# Neural-network predictions

Calculations on Se14H9Cl2N3O3S (P-1) with ML-r²SCAN+SOC yield a valence spin splitting coefficient α of 0.000 eV Å. With ML-r²SCAN+SOC, we obtain for Cs2LiBiBr6 (Fm-3m) a valence spin splitting coefficient α of 0.000 eV Å. With ML-r²SCAN+SOC, we obtain for BaSi2SnBi2S4 (P-1) a valence spin splitting coefficient α of 0.000 eV Å. With ML-r²SCAN+SOC, we obtain for Cs3Rb2AuBi2 (R-3m) a valence spin splitting coefficient α of 0.000 eV Å. Calculations on AgPt2Se4 (P2/m) with ML-r²SCAN+SOC yield a valence spin splitting coefficient α of 0.000 eV Å. With ML-r²SCAN+SOC, we obtain for Cs3Gd2Br9 (P63/mmc) a valence spin splitting coefficient α of 0.000 eV Å. With ML-r²SCAN+SOC, we obtain for Ba2CaBi2 (Ibam) a valence spin splitting coefficient α of 0.000 eV Å. With ML-r²SCAN+SOC, we obtain for Nb2I3Cl3 (Amm2) a valence spin splitting coefficient α of 0.097 eV Å. With ML-r²SCAN+SOC, we obtain for Cs2ZnSiO4 (C2) a valence spin splitting coefficient α of 0.074 eV Å. Calculations on PbIn2Br4 (C2/m) with ML-r²SCAN+SOC yield a valence spin splitting coefficient α of 0.000 eV Å. With ML-r²SCAN+SOC, we obtain for CsKPdSe2 (Imm2) a valence spin splitting coefficient α of 0.089 eV Å. With ML-r²SCAN+SOC, we obtain for CsMg2GaTe4 (C2) a valence spin splitting coefficient α of 0.211 eV Å. Calculations on C14H10N4O4 (P-1) with ML-r²SCAN+SOC yield a valence spin splitting coefficient α of 0.000 eV Å. With ML-r²SCAN+SOC, we obtain for CsY4TaO9 (P21/m) a valence spin splitting coefficient α of 0.000 eV Å. With ML-r²SCAN+SOC, we obtain for C8H11Cl2O2VAg (P-1) a valence spin splitting coefficient α of 0.000 eV Å. Calculations on TaBiSbP2AuO12 (C2) with ML-r²SCAN+SOC yield a valence spin splitting coefficient α of 0.142 eV Å.